Estimated by a model fitted to DFT

| Compound | Symmetry | System | Method | Result |
|---|---|---|---|---|
| InGaZnO4 | P2/m | complex formed by a Ca-on-In substitution and a Ti-on-Zn substitution, alloy with ordered site occupancy | estimated DFT-HSE06 | binding energy (positive if bound) for neutral defects 3.25 eV |
| zinc-blende Si0.5Ge0.5 | F-43m | complex formed by a F interstitial defect and a Na interstitial defect, alloy with ordered site occupancy | ML-predicted DFT-HSE06 | binding energy (positive if bound) for neutral defects 1.66 eV |
| wurtzite GaN | P63mc | As on Ga's site next to interstitial vanadium (V, which isn't a vacancy) | ML-estimated DFT-HSE06 | binding energy (positive if bound) for (As_Ga-vanadium_i)••• formed from As_Ga•• + vanadium_i• -0.52 eV |
| alpha-Al2O3 | - | complex formed by a B-on-Al substitution and a native Al interstitial | estimated DFT-HSE06 | binding energy (positive if bound) for n-type limit, E_F = E_c 3.69 eV |